- Pd12Ag3Ni6Zn2O (space group P4/mmm): ML-r²SCAN lowest of the three principal unscreened plasma energies 3.70 eV